Estimates, from a fitted model

For each compound: ML-estimated elastic stiffness constant C12 [GPa]; ML-estimated shear modulus [GPa]; ML-estimated Debye temperature θ_D [kelvin]; ML-estimated thermal conductivity k [W/(m K)]
F2 is 3.57, 3.5, 157, 2.3
Cu(HSe)2 is 27.0, 12, 209, 3.5
PbMg0.18I0.82O3 is 25.3, 20, 208, 0.71
Rb2MnO3 is 30.2, 21, 269, 1.6
Nb0.2Mo0.8 is 156, 110, 423, 120
Tl2Ga3P3O13 is 31.1, 24, 304, 1.6
Mg3Ga2Si3O12 is 110, 80, 696, 4.0
Re0.2W0.8O3 (P4/nmm, No. 129) is 98, 73, 370, 5.1